Estimates, from a fitted model

# ML-estimated longitudinal sound speed [m/s]; ML-estimated Young's modulus [GPa]
CAlMo2 = 6815 280
AgCdGaO3 = 4900 80
LuNi$_{0.95}$Co$_{0.05}$Sb = 4500 150
AgS3O = 3000 25
Ni23C6 = 5923 190
SrCaCu$_2$SiO$_6$ = 6203 130
HfSbIr = 4400 200